Formula; Space group; Functional; Hydrostatic bulk modulus [GPa]
HfGa2; P6/mmm; ML-r2SCAN; 122
Ba2GeS4; Pbam; ML-r2SCAN; 41
PtS; P42/m; ML-r2SCAN; 158
calcium yttrium rhodium silicide CaYRh4Si4; R-3m; ML-r2SCAN; 128
TeMo3Pt3; Ima2; ML-r2SCAN; 195
Eu8ZnSb2Pt4; Immm; ML-r2SCAN; 51
CaMg4Ni3Se17; I-4m2; ML-r2SCAN+rVV10; 52
Bi2O3(TeO4); P1; ML-r2SCAN; 49